Machine-learning estimates

We ran ML-PBEsol on BaSc7Ta7Ti28Ge34 (space group F222) and found that its electronic density of states at the Fermi level N(EF) is 0.534 per eV per atom. We ran ML-r2SCAN on Th5Ca3 (space group I4/mcm, No. 140) and found that its root-mean-square Fermi velocity is 2.59 ×10⁵ m/s.